These calculated values have been blurred a little, so none is exact

* InP (F-43m), H on interstitial sites with charge +1, zinc-blende: approximate r2SCAN diffusion barrier (in all three dimensions) 0.64 eV
* β-Ga2O3, As(i)(+3): approximate HSE06 hopping barrier for long-range diffusion (along [0 1 0]) 1.47 eV